Surrogate-model predictions

A complex of Fe on the Hf site and Ti on the Hf site (FeHf–TiHf) in monoclinic hafnia in P21/c, #14 was studied in ML-estimated HSE06 hybrid DFT, where its binding energy Eb for EF at midgap (positive means attraction) equals 0.08 eV.